Estimated by a model fitted to DFT

Within ML-estimated HSE06, Zn_Ge–V_Ge in Ge is found to have a binding energy Eb (Zn_Ge′′ + V_Ge^{×} ⇌ (Zn_Ge–V_Ge)′′, positive if bound) of 0.99 eV.
Within estimated HSE06, Zn_Sn–Cu_i in rutile SnO2 (P4_2/mnm) is found to have a binding energy Eb (Zn_Sn′′ + Cu_i^{•} ⇌ (Zn_Sn–Cu_i)′, positive if bound) of 1.69 eV.
Within surrogate HSE06, N hopping between interstitial positions in In2O3 (Ia-3) (bixbyite, 1+ charge state) is found to have a migration barrier of 2.04 eV.
Within ML-estimated HSE06, W migration by the vacancy mechanism in InP (F-43m) (zinc-blende, on In's site, paired with a vacancy of In, charge 0) is found to have a migration barrier of 2.3 eV.
V_N–Ni_i in cubic BN was studied in surrogate HSE06, where its binding energy Eb (EF at the VBM, positive if bound) equals -0.87 eV.
Hf_La–Mo_La in A-type La2O3 was studied in ML-estimated HSE06, where its binding energy Eb (Hf_La^{•} + Mo_La^{••} ⇌ (Hf_La–Mo_La)^{•••}, positive if bound) equals 0.16 eV.
Within ML-predicted HSE06, Be_i–Fe_i in GaN (remark: shallow levels aren't counted) is found to have a transition level ε(2+/+) measured from the VBM of 3.08 eV.
Mg_Al–V_As in AlAs was studied in estimated HSE06, where its binding energy Eb (Mg_Al′ + V_As^{×} ⇌ (Mg_Al–V_As)′, positive if bound) equals 0.88 eV.
Within surrogate HSE06, F_O–Y_Si in HfSiO4 (I4_1/amd) is found to have a binding energy Eb (F_O^{•} + Y_Si^{×} ⇌ (F_O–Y_Si)^{•}, positive if bound) of 1.03 eV.
Within ML-HSE06, P_Ga–W_Ga in β-Ga2O3 is found to have a binding energy Eb (EF at the CBM, positive if bound) of 0.26 eV.
Ga_As–P_Ga in GaAs was studied in ML-predicted HSE06, where its binding energy Eb (Ga_As′ + P_Ga^{••} ⇌ (Ga_As–P_Ga)^{•}, positive if bound) equals 1.56 eV.
N_O–S_O in ZnO was studied in ML-estimated HSE06 (remark: shallow levels aren't counted), where its transition level ε(0/−) measured from the VBM equals 1.61 eV.
Li_Si–N_O in sinoite (Si2N2O) was studied in ML-HSE06, where its binding energy Eb (Li_Si^{×} + N_O^{×} ⇌ (Li_Si–N_O)^{×}, positive if bound) equals 2.17 eV.
Sc on Hf's site next to interstitial Cr in HfO2 (Pca21) was studied in ML-estimated HSE06, where its binding energy Eb (Sc_Hf′ + Cr_i′ ⇌ (Sc_Hf–Cr_i)′′, positive if bound) equals 0.08 eV.
Ag_Sn–Na_Sn in romarchite (SnO) was studied in estimated HSE06, where its binding energy Eb (Ag_Sn′ + Na_Sn′ ⇌ (Ag_Sn–Na_Sn)′′, positive if bound) equals -0.19 eV.
Within ML-predicted HSE06, C_Mg–La_Mg in MgO is found to have a binding energy Eb (C_Mg′′′ + La_Mg^{•} ⇌ (C_Mg–La_Mg)′′, positive if bound) of 2.16 eV.